Surrogate-model predictions

NiAl(110)/RhSi(001) interface; ML-estimated r2SCAN+rVV10 (remark: this method has passed no lab check, and failed one on pairs that react); work of separation: 2.98 J m-2
orthorhombic Nb₂C(100) on an orthorhombic CuTe(001) substrate; ML-estimated r2SCAN+rVV10; work of separation: 1.9 J m-2